# Surrogate-model predictions for possibly hypothetical materials

ML-r2SCAN+rVV10 run on lithium fluoride (001) covered by strontium (111) (remark: this method failed a lab check) finished: work of separation = 0.19 J/m2
ML-r2SCAN+rVV10 run on palladium silicide (11−21) covered by gold (001) (remark: this method failed a lab check) finished: work of separation = 2.60 J/m2
ML-r2SCAN+rVV10 run on Cu(001) on Li3PO4(010) (lithiophosphate structure) (remark: this method failed a lab check) finished: work of separation = 0.60 J/m2
ML-r2SCAN+rVV10 run on tantalum disilicide (0001) covered by nickel (111) (remark: this method failed a lab check) finished: work of separation = 4.94 J/m2
ML-r2SCAN+rVV10 run on yttrium hexaboride (111) covered by barium (110) (remark: this method failed a lab check) finished: work of separation = 1.38 J/m2
ML-r2SCAN+rVV10 run on Si-terminated pentatungsten trisilicide (110) covered by tin (100) (remark: this method failed a lab check) finished: work of separation = 1.44 J/m2
ML-r2SCAN+rVV10 run on B-terminated tantalum diboride (0001) covered by tungsten (110) (remark: this method failed a lab check) finished: work of separation = 5.20 J/m2
ML-r2SCAN+rVV10 run on lithium oxide (111) covered by nickel (111) (remark: this method failed a lab check) finished: work of separation = 0.73 J/m2
ML-r2SCAN+rVV10 run on Cu3Au(111) on Zr-ended Zr2SnC(0001) (211 MAX structure) (remark: this method failed a lab check) finished: work of separation = 3.88 J/m2
ML-r2SCAN+rVV10 run on TiN(001) on Mo-ended Mo3Si(110) (A15 structure) (remark: this method failed a lab check) finished: work of separation = 2.67 J/m2
ML-r2SCAN+rVV10 run on Re-terminated rhenium diboride (0001) covered by copper (001) (remark: this method failed a lab check) finished: work of separation = 4.07 J/m2
ML-r2SCAN+rVV10 run on lithium phosphate (110) covered by iron (110) (remark: this method failed a lab check) finished: work of separation = 0.65 J/m2
ML-r2SCAN+rVV10 run on Al-terminated vanadium aluminum carbide (0001) covered by molybdenum (110) (remark: this method failed a lab check) finished: work of separation = 4.54 J/m2
ML-r2SCAN+rVV10 run on W-terminated ditungsten boride (001) covered by AgMg (110) (remark: this method failed a lab check) finished: work of separation = 3.08 J/m2
ML-r2SCAN+rVV10 run on TaN-terminated ditantalum nitride (10−11) covered by ruthenium (0001) (remark: this method failed a lab check) finished: work of separation = 3.71 J/m2
ML-r2SCAN+rVV10 run on yttrium orthoaluminate (010) covered by hafnium (0001) (remark: this method failed a lab check) finished: work of separation = 3.08 J/m2
ML-r2SCAN+rVV10 run on yttrium oxide (110) covered by thallium (0001) (remark: this method failed a lab check) finished: work of separation = 0.67 J/m2
ML-r2SCAN+rVV10 run on titanium carbide (110) covered by cadmium (0001) (remark: this method failed a lab check) finished: work of separation = 2.23 J/m2
ML-r2SCAN+rVV10 run on Sb(0001) on Ti-ended Ti5Si3(10−11) (Mn5Si3 structure) (remark: this method failed a lab check) finished: work of separation = 2.02 J/m2
ML-r2SCAN+rVV10 run on rutile-type titanium dioxide (100) covered by lead (111) (remark: this method failed a lab check) finished: work of separation = 0.42 J/m2
ML-r2SCAN+rVV10 run on Rh(001) on YAlO3(001) (orthorhombic perovskite structure) (remark: this method failed a lab check) finished: work of separation = 1.85 J/m2
ML-r2SCAN+rVV10 run on tungsten monoboride (112) covered by niobium (110) (remark: this method failed a lab check) finished: work of separation = 4.82 J/m2
ML-r2SCAN+rVV10 run on magnesium fluoride (101) covered by bismuth (0001) (remark: this method failed a lab check) finished: work of separation = 0.22 J/m2
ML-r2SCAN+rVV10 run on TaN-terminated ε-TaN-type tantalum nitride (0001) covered by AgMg (110) (remark: this method failed a lab check) finished: work of separation = 2.06 J/m2
ML-r2SCAN+rVV10 run on platinum silicide (111) covered by platinum (001) (remark: this method failed a lab check) finished: work of separation = 3.97 J/m2
ML-r2SCAN+rVV10 run on vanadium carbide (001) covered by strontium (111) (remark: this method failed a lab check) finished: work of separation = 1.63 J/m2
ML-r2SCAN+rVV10 run on Hf-terminated strontium hafnate (010) covered by osmium (0001) (remark: this method failed a lab check) finished: work of separation = 1.61 J/m2
ML-r2SCAN+rVV10 run on Sc-terminated scandium diboride (0001) covered by lanthanum (111) (remark: this method failed a lab check) finished: work of separation = 2.17 J/m2
ML-r2SCAN+rVV10 run on lanthanum phosphate (001) covered by calcium (111) (remark: this method failed a lab check) finished: work of separation = 0.96 J/m2
ML-r2SCAN+rVV10 run on α-cristobalite-type silica (101) covered by calcium (111) (remark: this method failed a lab check) finished: work of separation = 0.45 J/m2
ML-r2SCAN+rVV10 run on yttrium fluoride (010) covered by titanium aluminide (101) (remark: this method failed a lab check) finished: work of separation = 0.55 J/m2
ML-r2SCAN+rVV10 run on palladium silicide (0001) covered by nickel (111) (remark: this method failed a lab check) finished: work of separation = 3.36 J/m2